Estimates, from a fitted model

For each compound: ML-estimated band gap [electronvolts]; ML-estimated Young's modulus [gigapascals]; ML-estimated Debye temperature [K]
Ba$_{0.98}$Hg$_{0.02}$Mn$_{2}$Sb$_{2}$, 0.40 52 203
ScAuSe$_{2}$, 1.30 53 181
Cs$_{2}$Pb$_{0.1}$Sn$_{0.9}$IBr$_{5}$, 2.13 15.3 112
Lu$_{2}$S$_{2.55}$Se$_{0.45}$, 2.84 88 256
SmBSb$_{2}$S$_{8}$, 1.94 36.7 217
SiGeTe$_{3}$, 0.81 31.8 164
Sb$_{1.4}$Bi$_{0.6}$Te$_{2}$Se, 0.26 50 177
FeZrF$_{6}$, 3.45 35.3 280
Gd$_{0.04}$La$_{1.96}$Ge$_{2}$Se$_{7}$, 1.62 48.3 206
C0.92N0.08O2Tl, 3.49 26.8 178
Li$_{3}$Zn$_{9}$As$_{7}$, 1.08 96 327
monoclinic HfSnO$_{4}$ [P2/m], 4.75 268 510
orthorhombic CoPSe$_{3}$ [Pnma], 1.38 51 196
Sr$_{3}$Te$_{3}$BrO$_{8}$, 3.69 58 251
hexagonal C$_{0.9}$B$_{0.1}$ [P6$_{3}$/mmc], 2.59 282 887
Li2.3Fe0.7N, 1.10 90 507
As$_{2}$C, 1.20 63 291
Al$_{0.45}$Cd$_{0.55}$Sb$_{0.64}$Te$_{0.36}$, 1.57 56 208
LiSb0.2Au0.8Se2O8, 2.57 42.0 256
Hg$_{3}$Bi$_{2}$Se$_{2}$Cl$_{8}$, 3.09 25.9 134
Rb$_{2}$HgSe$_{2}$O$_{6}$, 3.72 40.2 211
LuSbO4 [P21/c], 4.10 194 415
Cu$_{2}$BaSn$_{0.33}$Si$_{0.67}$S$_{4}$, 2.56 72 300
K$_{3}$GaAs$_{2}$, 1.12 25.0 195